- In0.75Al0.25As0.875Sb0.125/CdSe heterojunction on GaAs(001): ML-HSE06 with spin–orbit coupling (remark: this method failed a lab check) band offset CBM(second layer) − CBM(first layer) -0.35 eV
- In0.3125Ga0.6875As0.5625Sb0.4375/InxAl1−xP (x = 0.25) heterojunction on GaAs(001): ML-HSE06 with spin–orbit coupling (remark: this method failed a lab check) band offset CBM(second layer) − CBM(first layer) -0.01 eV
- In0.75Ga0.25As0.3125P0.6875/GaAs0.3125Sb0.6875 on GaAs(001): ML-HSE06 with spin–orbit coupling (remark: this method failed a lab check) band offset CBM(second layer) − CBM(first layer) 0.37 eV
- ZnS1−xSex (x = 0.125)/AlxGa1−xAs (x = 0.4375) heterojunction on ZnS0.9375Te0.0625(001): ML-HSE06 with spin–orbit coupling (remark: this method failed a lab check) band offset CBM(second layer) − CBM(first layer) -0.07 eV